At the ML-r2SCAN+rVV10 shifted to the HSE06 gap level, CaGdPTe [R3m] shows a refractive index at 589 nm (across c) of 3.6.
According to ML-r2SCAN shifted to the HSE06 gap, KNdW2O8 [I-4] has a refractive index at 589 nm (across c) of 2.0.